- AgMg(110) on top of TiN(001): ML-r2SCAN+rVV10 (remark: this method failed a lab check) ideal work of separation (W<sub>sep</sub>) 1.31 J/m²
- Rh(111) on B-ended Mo2B(001) (CuAl2 structure): ML-r2SCAN+rVV10 (remark: this method failed a lab check) ideal work of separation (W<sub>sep</sub>) 5.03 J/m²
- Cr(110) on top of Mo<sub>2</sub>B(101): ML-r2SCAN+rVV10 (remark: this method failed a lab check) ideal work of separation (W<sub>sep</sub>) 4.58 J/m²
- Pt(001) on top of Ti-terminated Ti<sub>2</sub>SC(0001): ML-r2SCAN+rVV10 (remark: this method failed a lab check) ideal work of separation (W<sub>sep</sub>) 6.10 J/m²
- Ti(0001) on top of Pd<sub>2</sub>Si(10−11): ML-r2SCAN+rVV10 (remark: this method failed a lab check) ideal work of separation (W<sub>sep</sub>) 3.97 J/m²
- Sb(0001) on WSi2(110) (molybdenum disilicide structure): ML-r2SCAN+rVV10 (remark: this method failed a lab check) ideal work of separation (W<sub>sep</sub>) 1.22 J/m²
- Rh(111) on top of W<sub>2</sub>C(111): ML-r2SCAN+rVV10 (remark: this method failed a lab check) ideal work of separation (W<sub>sep</sub>) 4.43 J/m²
- Ga(010) on top of Hf-terminated SrHfO<sub>3</sub>(010): ML-r2SCAN+rVV10 (remark: this method failed a lab check) ideal work of separation (W<sub>sep</sub>) 0.95 J/m²